Output of a DFT surrogate for possibly hypothetical materials:

Crystal  Theory  Remark  Formation energy [eV/atom]
amorphous Sn25Sb6S41Se28  ML-r2SCAN+D3  a learned potential made the glass  -0.24
amorphous Al48Te27Ta20Y5 oxide  ML-r2SCAN  a learned potential made the glass  -2.65
glassy Se62Si18S17Ga3  ML-r2SCAN+D3  a learned potential made the glass  -0.25
amorphous Ge20Ga7Se59Te14  ML-r2SCAN+D3  a learned potential made the glass  -0.18
glassy S55As45  ML-r2SCAN+D3  a learned potential made the glass  -0.05
melt-quenched amorphous Ga69Ge19Si12  ML-r2SCAN+D3  a learned potential made the glass  -0.42
glassy Si0.57Mg0.43O1.12N0.3  ML-r2SCAN  a learned potential made the glass  -2.49
glassy Si0.53Ta0.26Y0.21O1.23N0.53  ML-r2SCAN  a learned potential made the glass  -2.48
glassy CaO-Al2O3-SiO2 (23.3 mol% SiO2 and 16.3 mol% Al2O3, balance CaO)  ML-r2SCAN  a learned potential made the glass  -3.21
glassy Ta2O5-SiO2-Y2O3 (32.6 mol% Ta2O5 and 9.2 mol% Y2O3, balance SiO2)  ML-r2SCAN  a learned potential made the glass  -3.04
glassy Al2O3-La2O3-SiO2 (33.6 mol% Al2O3 and 26.4 mol% La2O3, balance SiO2)  ML-r2SCAN  a learned potential made the glass  -3.31
glassy S62Sb25Si13  ML-r2SCAN+D3  a learned potential made the glass  -0.37
glassy Si0.46Y0.34Ta0.2O1.33N0.4  ML-r2SCAN  a learned potential made the glass  -2.75
glassy SiO2-SrO-TiO2 (31 mol% SrO and 8 mol% TiO2, balance SiO2)  ML-r2SCAN  a learned potential made the glass  -3.08
glassy S69Ga31  ML-r2SCAN+D3  a learned potential made the glass  -0.47
amorphous Si55La29Sr11Y5 oxynitride with 15% N  ML-r2SCAN  a learned potential made the glass  -2.98
glassy Si0.72Sr0.28O1.57N0.1  ML-r2SCAN  a learned potential made the glass  -2.90
glassy La2O3-Sc2O3-SrO (21.1 mol% Sc2O3 and 16.5 mol% SrO, balance La2O3)  ML-r2SCAN  a learned potential made the glass  -3.33
amorphous Te46Al28Sc26 oxynitride with 34% N  ML-r2SCAN  a learned potential made the glass  -1.84
glassy Si0.83Sr0.09Y0.08O1.73N0.09  ML-r2SCAN  a learned potential made the glass  -2.90
amorphous Si47Al35Y18 oxide  ML-r2SCAN  a learned potential made the glass  -3.14
glassy Si0.69Al0.31O1.46N0.26  ML-r2SCAN  a learned potential made the glass  -2.63
glassy Si0.79Ta0.15Y0.06O1.04N0.67  ML-r2SCAN  a learned potential made the glass  -2.13
glassy S67Ga21Ge12  ML-r2SCAN+D3  a learned potential made the glass  -0.42